Neural-network predictions for materials that may not exist (not simulated directly).

[ML-r²SCAN with hybrid band edges] a-Ti0.6Tb0.4O1.8 in contact with 4H-SiC (remark: a learned potential made the glass; this method failed a lab check; 4f levels left out): electron injection barrier = -0.3 eV